Estimated by a model fitted to DFT

* zinc-blende GaP, one Be atom in an interstitial position and the Zr_Ga substitutional defect side by side: surrogate HSE06 (remark: shallow levels aren't counted) CBM-referenced depth of ε(+3/+1) 1.57 eV